Surrogate-model predictions

Fm-3m Co2FeAl(110) on Pm-3m NbIr3(100) by ML-r2SCAN+rVV10 => work of separation per unit area 5.35 J/m2